Estimates, from a fitted model

For each compound: ML-estimated band gap E_g [eV]; ML-estimated modulus of rigidity [GPa]
Be0.99Cd0.01Se 4.0, 52
SnZr0.43Ti0.57Se3 0.72, 19
Cu2Se0.97Na0.03 1.4, 13
Gd1 Na1 S6 Sb2 1.5, 19
La0.1Gd0.9WClO4 4.0, 29
Ce1 Fe1 O3 1.7, 74
Ba3Mg3Zn5C8N18 3.9, 27
Ge1 O16 Se2 W2 Zn4 4.3, 24
Sn0.97In0.03S 1.1, 20
In1.88Sb0.112S2.4Se0.6 [P-3m1] 2.0, 19
CaCd0.2Zn1.8As2 1.2, 37
Ag4 Ga2 Se6 Zn1 [C2, no. 5] 1.6, 17
Rb1 S6 Ta1 2.1, 11
Ba4 K1 La1 S6 3.3, 23
Bi0.78Y0.22FeO3 2.1, 53
Cu2 Ge1 Sr1 Te4 0.79, 18
Sr0.75Ca0.25ZnSO 3.6, 36
Li6PO4.7S0.3Br 6.4, 34
Tl0.9In0.9Ge0.1Se2 1.7, 13
Ag2 Mn1 O4 Si1 2.5, 24
Cr2MoO5.2Se0.8 1.4, 56
Ga1.95Cu0.05O3 4.6, 79
SrCa4As8 1.1, 32
Cs0.5Rb0.5GdF4 9.1, 22